Estimated by a model fitted to DFT

1. 4H-SiC, single Cl atom replacing C as a nearest neighbour of Cu at an interstitial site: ML-predicted HSE06 (remark: shallow levels aren't counted) +4/+2 level below the conduction band minimum 2.27 eV
2. rutile SnO2, substitutional N on the O sublattice paired with a Re atom occupying a Sn site: estimated HSE06 (remark: shallow levels aren't counted) transition level below conduction band (+1/0) 0.04 eV
3. CaF2 (Fm-3m), Ba on Ca's site next to Ni on Ca's site: ML-predicted HSE06 (remark: shallow levels aren't counted) charge transition level (-1/-2) below the conduction band minimum 1.78 eV
4. diamond, P-on-C substitution in the first coordination shell of Ru occupying one C site: ML-HSE06 (remark: shallow levels aren't counted) energy of the -1/-2 transition below the conduction band bottom 0.23 eV
5. hexagonal GaN, B on the Ga site paired with Te replacing a N atom: ML-HSE06 (remark: shallow levels aren't counted) ε(+2/+1) measured down from the conduction band edge 2.85 eV
6. polar orthorhombic HfO2, nearest-neighbor pair of a Li_i interstitial and hafnium on the oxygen site: ML-predicted HSE06 (remark: shallow levels aren't counted) charge transition level (-1/-3) below the conduction band minimum 0.53 eV
7. α-quartz SiO2, complex of a Ca_Si substitution and interstitial O: ML-HSE06 (remark: shallow levels aren't counted) transition level below conduction band (0/-1) 5.12 eV
8. zircon, ZrSiO4, interstitial C next to interstitial N: surrogate HSE06 (remark: shallow levels aren't counted) energy of the +5/+3 transition below the conduction band bottom 5.62 eV
9. wurtzite BeO (P63mc), Re substituting for Be beside Ga replacing a Be atom: ML-predicted HSE06 (remark: shallow levels aren't counted) distance of the -2/-3 level below the conduction band 0.45 eV
10. alpha-Al2O3 (R-3c), C on O's site next to Li on Al's site: surrogate HSE06 (remark: shallow levels aren't counted) charge transition level (+1/0) below the conduction band minimum 4.84 eV
11. bixbyite Y2O3, Sb on Y's site next to interstitial O: ML-predicted HSE06 (remark: shallow levels aren't counted) transition level below conduction band (+3/+2) 5.47 eV
12. B3 AlAs, Be-on-Al substitution immediately neighbouring Sr occupying one Al site: ML-estimated HSE06 (remark: shallow levels aren't counted) transition level below conduction band (-1/-2) 1.1 eV
13. wurtzite ZnO, F at an O site next to a N interstitial: ML-estimated HSE06 (remark: shallow levels aren't counted) charge transition level (+2/+1) below the conduction band minimum 2.17 eV
14. rhombohedral LaAlO3, one Hf atom in place of a host Al atom with one Sr atom in place of a host Al atom as its nearest neighbour: ML-estimated HSE06 (remark: shallow levels aren't counted) distance of the +3/+2 level below the conduction band 5.28 eV
15. wurtzite AlN, complex of an As atom occupying a N site and Ca substituting for Al: estimated HSE06 (remark: shallow levels aren't counted) transition level below conduction band (+2/+1) 4.39 eV
16. zinc-blende GaAs, first-neighbour pair formed by Be on the Ga sublattice and Ca at a site normally held by Ga: ML-predicted HSE06 (remark: shallow levels aren't counted) -1/-2 thermodynamic level below the CBM 1.08 eV
17. anatase TiO2, Cl_O-Si_O pair: surrogate HSE06 (remark: shallow levels aren't counted) energy of the +3/+1 transition below the conduction band bottom 0.78 eV
18. fluorite CeO2, nearest-neighbor pair of interstitial fluorine and tantalum substituting for cerium: surrogate HSE06 (remark: shallow levels aren't counted) ε(+2/+1) measured down from the conduction band edge 2.99 eV
19. cubic Sc2O3 (Ia-3), complex of a single Al atom replacing Sc and Y on the Sc sublattice at nearest-neighbour separation: surrogate HSE06 (remark: shallow levels aren't counted) 0/-1 thermodynamic level below the CBM 0.1 eV
20. germanium, nearest-neighbour configuration of the Y_Ge substitutional defect and Lu on the Ge sublattice: ML-HSE06 (remark: shallow levels aren't counted) ε(0/-2) measured down from the conduction band edge 0.08 eV
21. Si2N2O (Cmc21), Fe at an interstitial site immediately neighbouring the C-on-O substitution: ML-estimated HSE06 (remark: shallow levels aren't counted) E_C − ε(+2/+1) 6.22 eV
22. silicon, complex of Ag in place of one Si atom and a N interstitial: ML-HSE06 (remark: shallow levels aren't counted) charge transition level (+1/0) below the conduction band minimum 0.93 eV
23. bixbyite In2O3 (Ia-3), Te_O-Mn_i pair: ML-estimated HSE06 (remark: shallow levels aren't counted) CBM-referenced depth of ε(+2/+1) 0.74 eV
24. β-Si3N4, As on Si's site next to Ti on Si's site: ML-HSE06 (remark: shallow levels aren't counted) CBM-referenced depth of ε(-1/-2) 1.64 eV
25. hexagonal La2O3 (P-3m1), B on La's site next to Hf on La's site: estimated HSE06 (remark: shallow levels aren't counted) depth of the -1/-2 level below the CBM 0.47 eV
26. crystalline InGaZnO4, with Ga and Zn ordered in rows, Zr_Ga-In_i complex: surrogate HSE06 (remark: shallow levels aren't counted) distance of the +4/+2 level below the conduction band 0.9 eV
27. BN (F-43m), complex of an interstitial F atom and Sr on the B sublattice at nearest-neighbour separation: surrogate HSE06 (remark: shallow levels aren't counted) CBM-referenced depth of ε(+2/+1) 5.47 eV
28. In0.5Ga0.5As, with In and Ga in alternate (001) planes (the real alloy is mostly random), Fe on In's site next to La on In's site: ML-estimated HSE06 (remark: shallow levels aren't counted) transition level below conduction band (0/-1) 0.23 eV